Machine-learning estimates for materials that may not exist (not simulated directly):

silicon diselenide [No. 72], Br$_{\mathrm{Se}}$ | ML-r2SCAN+rVV10 with HSE06 band edges (remark: further charges may be stable) | transition level above valence band (0/-1): 1.99 eV
MnCo10B3 [Fm-3m], neutral Mn vacancy, Mn-rich | ML-DFT-r2SCAN | defect formation energy: 1.58 eV